Machine-learning estimates for known or invented materials

ML-r2SCAN+U and HSE06 predicts that monoclinic Ba3CoPtO6 (space group No. 15) has a static k value of 14.3. ML-r2SCAN meta-GGA predicts that orthorhombic MgTiO3 (space group No. 58) has a static k value of 29.2. ML-r2SCAN meta-GGA predicts that triclinic MgMoO4 (space group No. 2) has a static k value of 6.9. ML-r2SCAN meta-GGA predicts that Ba2LaTaO6 (space group I4/m) has a static k value of 42.1. ML-PBEsol+U predicts that monoclinic SrRuF6 (space group No. 5) has a static k value of 7.1. ML-r2SCAN and r2SCAN+rVV10 predicts that Cs2AlTl2In2BTe9 (space group P1) has a static k value of 14.1. ML-r2SCAN0 predicts that triclinic Ba3Gd4Zr3O15 (space group No. 2) has a static k value of 23.5. ML-r2SCAN meta-GGA gives tetragonal ZnAl2SnN4 (space group No. 121) a static k value of 9.5.